Estimated by a model fitted to DFT

When Zr2Se(100) on Nb3Sn(110) is calculated with ML-predicted r²SCAN+rVV10, the work of separation is 2.69 J/m².
When Au(111) on LuTaO4(010) is calculated with ML-predicted r²SCAN+rVV10 (remark: this method failed a lab check: work of separation), the work of separation is 0.47 J/m².